Crystal  Symmetry  Method  Remark  Result
(10-10)-oriented Ta₅Sn₃ surface  P6₃/mcm, no. 193  ML-r2SCAN+rVV10  -  vacuum work function 4.6 eV
amorphous Si₀.₈₃Y₀.₁₇O₁.₀₄N₀.₅₈  -  ML-r2SCAN+rVV10  a learned potential made the glass  volumetric mass density 3.1 g/cm³